Q: What does ML-r²SCAN give for Cu2PtAl3 (P63/mmc)?
A: The lowest plasmon energy is 18.5 eV.

Task: estimate the ML-r²SCAN result for tetragonal Sr9Al9In2Si6Pt (P4/mmm, No. 123).
Answer: lowest plasmon energy 12.6 eV

Task: estimate the ML-r²SCAN result for Rh4Cu5Si4 (I4/m).
Answer: lowest plasmon energy 19.8 eV

Q: What does ML-r²SCAN give for Ti2SiGe (P4mm)?
A: The lowest plasmon energy is 18.6 eV.